Estimated by a model fitted to DFT

Compound & Case & Functional & Migration barrier [eV] \\
\hline
zinc-blende aluminum arsenide & migration of the Br interstitial, 1- charge state & estimated hybrid DFT (HSE06) & 1.1 \\